Surrogate-model predictions

{"compound": "B-terminated aluminum diboride (0001) (aluminium diboride structure) with an osmium(0001) overlayer", "method": "ML-r2SCAN+rVV10", "remark": "this method has passed no lab check, and failed one on pairs that react", "ideal work of separation [J/m2]": 3.97}
{"compound": "hexagonal vanadium aluminum carbide (0001)/orthorhombic niobium monoboride (001)", "method": "ML-r2SCAN+rVV10", "ideal work of separation [J/m2]": 4.72}
{"compound": "orthorhombic Rb₂Se₃(010)/orthorhombic barium titanate (100)", "method": "ML-r2SCAN+rVV10", "ideal work of separation [J/m2]": 0.75}
{"compound": "Fd-3m YIr2(110) on I4/mmm BaO2(001)", "method": "ML-r2SCAN+rVV10", "remark": "this method failed a lab check: work of separation", "ideal work of separation [J/m2]": 3.25}
{"compound": "fcc cobalt(100)/orthorhombic calcium bromide (010)", "method": "ML-r2SCAN+rVV10", "remark": "this method failed a lab check: work of separation", "ideal work of separation [J/m2]": 0.64}
{"compound": "tetragonal Zr₅Te₄(110)/PbFCl-type NdSF(001)", "method": "ML-r2SCAN+rVV10", "remark": "this method failed a lab check: work of separation", "ideal work of separation [J/m2]": 0.87}
{"compound": "orthorhombic SRO(010)/cubic cesium tellurium bromide (100)", "method": "ML-r2SCAN+rVV10", "remark": "this method failed a lab check: work of separation", "ideal work of separation [J/m2]": 0.36}
{"compound": "P63/mmc AuSn(10-10) on Fm-3m Ca(100)", "method": "ML-r2SCAN+rVV10", "ideal work of separation [J/m2]": 2.22}
{"compound": "tetragonal tungsten disilicide (110)/orthorhombic Ta₅B₆(010)", "method": "ML-r2SCAN+rVV10", "ideal work of separation [J/m2]": 5}
{"compound": "N-terminated Ti₃AlN(001) (antiperovskite structure) with a platinum(001) overlayer", "method": "ML-r2SCAN+rVV10", "remark": "this method has passed no lab check, and failed one on pairs that react", "ideal work of separation [J/m2]": 4.75}
{"compound": "β-Ta₂N(0001)/cubic HoTl(110)", "method": "ML-r2SCAN+rVV10", "ideal work of separation [J/m2]": 3.39}
{"compound": "tetragonal molybdenum disilicide (101)/scheelite-type hafnium germanate (112)", "method": "ML-r2SCAN+rVV10", "remark": "this method failed a lab check: work of separation", "ideal work of separation [J/m2]": 1.92}